Properties predicted by machine learning for possibly hypothetical materials (not calculations)

ML-r2SCAN+rVV10 predicts that the Ca$_{2}$N/1L phosphorene junction has a unrelaxed work of separation of 1.83 J/m².
ML-r2SCAN+rVV10 predicts that the Cu(100)/1L TiS$_{3}$ junction has a unrelaxed work of separation of 1.55 J/m².
ML-r2SCAN+rVV10 predicts that the TiSe$_{2}$/1L GeSe junction has a unrelaxed work of separation of 0.34 J/m².
ML-r2SCAN+rVV10 gives monolayer PdSe2 on Ti(10-11) a unrelaxed work of separation of 6.37 J/m².